Estimated by a model fitted to DFT

{"formula": "AuZn(111) deposited on ZnGeP₂(110)", "xc": "estimated r2SCAN+rVV10", "remark": "this method failed a lab check: work of separation", "interface separation energy [J/m^2]": 1.58}
{"formula": "Li(110) deposited on LaRh₂(111)", "xc": "estimated r2SCAN+rVV10", "interface separation energy [J/m^2]": 1.75}
{"formula": "Ni₂Si(101) deposited on Ba₂Bi₂O₅(101̄)", "xc": "estimated r2SCAN+rVV10", "remark": "this method failed a lab check: work of separation", "interface separation energy [J/m^2]": 1.2}
{"formula": "WC(112̄0) deposited on TaB₂(101̄2)", "xc": "estimated r2SCAN+rVV10", "interface separation energy [J/m^2]": 3.84}
{"formula": "Co₂MnSi(211) deposited on Sn(100)", "xc": "estimated r2SCAN+rVV10", "interface separation energy [J/m^2]": 2.29}
{"formula": "Ni(111) on ZnF₂(100)", "xc": "estimated r2SCAN+rVV10", "remark": "this method has passed no lab check, and failed one on pairs that react", "work of interfacial separation per unit area [J/m^2]": 0.68}
{"formula": "LiPb(011̄2) deposited on CuBSe₂(101)", "xc": "estimated r2SCAN+rVV10", "remark": "this method failed a lab check: work of separation", "interface separation energy [J/m^2]": 0.91}
{"formula": "Pt₂Si(101) deposited on Ba₂PCl(011̄2)", "xc": "estimated r2SCAN+rVV10", "remark": "this method failed a lab check: work of separation", "interface separation energy [J/m^2]": 0.73}
{"formula": "LaCuO₃(112̄0) deposited on Sc₂S₃(001)", "xc": "estimated r2SCAN+rVV10", "remark": "this method failed a lab check: work of separation", "interface separation energy [J/m^2]": 1.63}
{"formula": "Ta₂GaC(0001) deposited on ZrB₁₂(100)", "xc": "estimated r2SCAN+rVV10", "interface separation energy [J/m^2]": 4.92}
{"formula": "Ti(0001) on W₂B(101)", "xc": "estimated r2SCAN+rVV10", "remark": "this method has passed no lab check, and failed one on pairs that react", "work of interfacial separation per unit area [J/m^2]": 5.79}
{"formula": "Cmcm Hf3AlN(001) on Im-3m Li(110)", "xc": "estimated r2SCAN+rVV10", "interface separation energy [J/m^2]": 1.92}
{"formula": "P4/nmm PrOCl(001) on I4/mmm CaO2(001)", "xc": "estimated r2SCAN+rVV10", "interface separation energy [J/m^2]": 0.28}
{"formula": "I4/m Nb5Se4(100) on P4/nmm HfSiS(001)", "xc": "estimated r2SCAN+rVV10", "interface separation energy [J/m^2]": 0.19}
{"formula": "Fd-3m LiZn(111) on I4/mmm Dy2O2Te(101)", "xc": "estimated r2SCAN+rVV10", "remark": "this method failed a lab check: work of separation", "interface separation energy [J/m^2]": 1.06}
{"formula": "hexagonal ZnS(101̄0) deposited on BiCuS₂(001)", "xc": "estimated r2SCAN+rVV10", "interface separation energy [J/m^2]": 0.59}
{"formula": "CuTe(001) deposited on CaAgAs(101̄0)", "xc": "estimated r2SCAN+rVV10", "remark": "this method failed a lab check: work of separation", "interface separation energy [J/m^2]": 0.72}
{"formula": "Fm-3m HfN(100) on Pmc21 AlGaN2(010) [wurtzite (10-10)]", "xc": "estimated r2SCAN+rVV10", "remark": "this method failed a lab check: work of separation", "interface separation energy [J/m^2]": 2.64}
{"formula": "LaZn(100) deposited on Pm(0001)", "xc": "estimated r2SCAN+rVV10", "interface separation energy [J/m^2]": 2.23}
{"formula": "C2/m TaSb2(001) on Pnma BaI2(001)", "xc": "estimated r2SCAN+rVV10", "remark": "this method failed a lab check: work of separation", "interface separation energy [J/m^2]": 0.81}
{"formula": "Co₂MnSi(110) deposited on rock-salt NbN(100)", "xc": "estimated r2SCAN+rVV10", "interface separation energy [J/m^2]": 2.65}
{"formula": "Pm-3m YAg(110) on P2/c ScNbO4(010)", "xc": "estimated r2SCAN+rVV10", "remark": "this method failed a lab check: work of separation", "interface separation energy [J/m^2]": 1.82}
{"formula": "Nb₃Te(111) deposited on Ba₃SnO(100)", "xc": "estimated r2SCAN+rVV10", "interface separation energy [J/m^2]": 1.83}
{"formula": "Na(110) deposited on MgMoN₂(0001)", "xc": "estimated r2SCAN+rVV10", "remark": "this method failed a lab check: work of separation", "interface separation energy [J/m^2]": 1.22}
{"formula": "F-43m BAs(111)A on P3m1 CuScS2(11-20)", "xc": "estimated r2SCAN+rVV10", "interface separation energy [J/m^2]": 1.52}
{"formula": "Ag(110) deposited on Ta₂C(011̄1)", "xc": "estimated r2SCAN+rVV10", "interface separation energy [J/m^2]": 2.31}
{"formula": "Ca(111) on Al-terminated Ta₂AlC(0001)", "xc": "estimated r2SCAN+rVV10", "remark": "this method has passed no lab check, and failed one on pairs that react", "work of interfacial separation per unit area [J/m^2]": 1.89}
{"formula": "Nb₅Se₄(100) deposited on Pt₂Si(112)", "xc": "estimated r2SCAN+rVV10", "interface separation energy [J/m^2]": 0.89}
{"formula": "Fm-3m Cs2SnCl6(100) on P4/nmm Ba2OTe(001)", "xc": "estimated r2SCAN+rVV10", "interface separation energy [J/m^2]": 0.21}
{"formula": "Cu(001) on S-terminated Ti₂SC(0001)", "xc": "estimated r2SCAN+rVV10", "remark": "this method has passed no lab check, and failed one on pairs that react", "work of interfacial separation per unit area [J/m^2]": 2.07}
{"formula": "Cs₂SnCl₆(100) deposited on YN(100)", "xc": "estimated r2SCAN+rVV10", "interface separation energy [J/m^2]": 0.18}
{"formula": "V(100) deposited on ZrOS(100)", "xc": "estimated r2SCAN+rVV10", "remark": "this method failed a lab check: work of separation", "interface separation energy [J/m^2]": 2.92}